Surrogate-model predictions

We ran ML-r2SCAN+rVV10 on PrPt₂(111)/GaF₃(0001) (remark: this method failed a lab check: work of separation) and found that its ideal work of separation (W_sep) is 3.03 J m⁻².